Rough figures, taken from calculations and perturbed at random.

Next is sulfur diffusing interstitially in zircon-type ZrSiO4 (charge state +2), where approximate HSE06 hybrid DFT puts the migration barrier (along [0 0 1]) at about 1.92 eV.
For nitrogen diffusing interstitially in fcc rhodium metal, the migration barrier (in all three dimensions) at the approximate r2SCAN meta-GGA level of theory is 1.50 eV.
According to approximate r2SCAN meta-GGA, the migration barrier (in all three dimensions) for migration of the Ta(W)–V(W) pair in bcc tungsten equals 2.12 eV.
Density functional theory with approximate HSE06 hybrid DFT puts the migration barrier (in all three dimensions) for migration of the Cd(Zn)–V(Zn) pair in zinc-blende ZnSe (charge state -2) at about 1.37 eV.
Turning to copper diffusing interstitially in β-gallium(III) oxide (charge state +1), the approximate r2SCAN meta-GGA migration barrier (along [0 1 0]) amounts to about 0.41 eV.
Applied to O migration by the vacancy mechanism in YF3 (Pnma, orthorhombic, on F's site, paired with a vacancy of F, charge 0), approximate r2SCAN meta-GGA gives the migration barrier (in all three dimensions) as about 1.60 eV.
This section concerns silver diffusing interstitially in bixbyite indium(III) oxide (charge state +1), whose migration barrier (in all three dimensions) in approximate r2SCAN meta-GGA is 1.61 eV.
Property: migration barrier (within the (0 0 1) plane); system: He migration by the interstitial mechanism in YOF (R-3m, rhombohedral, charge 0); approximate HSE06 hybrid DFT value: 1.74 eV.
For reference, the approximate HSE06 hybrid DFT migration barrier (at least along [1 1 1]) for migration of the C(O)–V(O) pair in bixbyite indium(III) oxide (charge state 0) (remark: r2SCAN's barrier changed by -0.36 eV from the smaller supercell to the larger, so it may not be converged in the cell's size) is about 2.23 eV.
Modelling Mo migration by the interstitial mechanism in GeO2 (P3121, α-quartz, charge +2, unpaired electrons: 2) with approximate r2SCAN meta-GGA, one finds that the migration barrier (along [0 0 1]) is 1.37 eV.
Within approximate r2SCAN meta-GGA, the migration barrier (in all three dimensions) for N migration by the interstitial mechanism in ZnSe (F-43m, zinc-blende, charge 0, unpaired electrons: 1) comes to about 1.3 eV.
Within approximate r2SCAN meta-GGA, the migration barrier (in all three dimensions) for Ge migration by the interstitial mechanism in LiTaO3 (R3c, rhombohedral, charge +4) comes to about 2.9 eV.
Modelling nickel diffusing interstitially in ordered zinc-blende InGaAs2 (charge state 0) with approximate r2SCAN meta-GGA, one finds that the migration barrier (in all three dimensions) is about 0.49 eV.
Approximate r2SCAN meta-GGA predicts the migration barrier (along [0 0 1]) for migration of the Sr(Hf)–V(Hf) pair in polar orthorhombic hafnia (charge state -6) to be about 2.7 eV.
With the approximate r2SCAN meta-GGA functional, the migration barrier (in all three dimensions) for W migration by the interstitial mechanism in SiC (F-43m, 3C, charge +1, unpaired electrons: 1) works out to 1.5 eV.
The migration barrier (within the (0 0 1) plane) that approximate r2SCAN meta-GGA assigns to W migration by the vacancy mechanism in Ti (P63/mmc, hcp, on Ti's site, paired with a vacancy of Ti) is about 0.7 eV.
Within the approximate HSE06 hybrid DFT approximation, the migration barrier (along [1 0 -1]) for tantalum diffusing interstitially in ordered ferroelectric HZO (charge state +5) (remark: The r2SCAN search in the smaller supercell gave a path whose top lies 0.3 eV above this path's highest saddle in that same cell; r2SCAN's barrier changed by -0.65 eV from the smaller supercell to the larger, so it may not be converged in the cell's size) takes the value about 2.99 eV.
